| formula | space group | system | functional | remark | result |
|---|---|---|---|---|---|
| rhombohedral Al₂O₃ (011̄2)/orthorhombic YCrO₃ (100) | - | - | ML-r2SCAN+rVV10 with HSE06 band edges | - | valence offset (film less substrate) -0.91 eV |
| TaC on AlSb(001) | - | - | ML-r2SCAN with HSE06 band edges | this method failed a lab check | electron barrier 0.87 eV |
| AgAlO2 | P42/mcm | at 300 K | ML-r2SCAN meta-GGA | - | isotopically pure lattice thermal conductivity 36 W/(m K) |
| a-Si₀.₈N₀.₂:H (15 at.% H, density 2.631 g/cm³) | - | - | ML-r2SCAN+rVV10 | a learned potential made the glass | Young's modulus 142 GPa |
| magnesium cadmium selenide MgCd₂Se₃ | Cmc2₁ | - | ML-r2SCAN+rVV10 | - | bulk modulus 53 GPa |
| Mn2Zr5O12 | P-1 | - | ML-r2SCAN+U and HSE06 | - | electronic permittivity 4.35 |
| Fm-3m Al(100) on Fm-3m Rb2Se(110) | - | - | ML-r2SCAN+rVV10 with HSE06 band edges | this method failed a lab check | electron barrier 0.49 eV |
| Ge/Si₀.₈₁₂₅Ge₀.₀₆₂₅Sn₀.₁₂₅ on Zn₀.₈₁₂₅Mg₀.₁₈₇₅Se(001) | - | - | ML-HSE06 + SOC | this method failed a lab check | hole barrier from the first layer into the second 0.39 eV |
| titanium tin oxide Ti₃SnO₇ | Pc | - | ML-r2SCAN meta-GGA | - | mean electron effective mass 2.73 m_e |
| LaScO₃/SrSnO₃ on NaNbO₃(001) | - | - | an ML model of a dielectric-dependent hybrid + SOC | this method failed a lab check | electron barrier from the first layer into the second -2.34 eV |
| lanthanum platinum selenide La₂PtSe | Cmcm | (010) surface plane | ML-r2SCAN meta-GGA | - | surface energy 0.47 J/m2 |
| NiBi₂/AlSb (001) stack | - | - | ML-r2SCAN meta-GGA | - | interface energy 0.45 J/m² |